Estimates for ideal, clean interfaces

tetragonal Pt3Ge(112)/tetragonal ZnGeP2(110)
functional: surrogate r2SCAN+rVV10
remark: this method failed a lab check: work of separation
interfacial work of separation: 2.39 J/m2